Output of a DFT surrogate for real and hypothetical materials

ML-r2SCAN run on Mg4GaSn3 (Pmmm) finished: hydrostatic bulk modulus = 51 GPa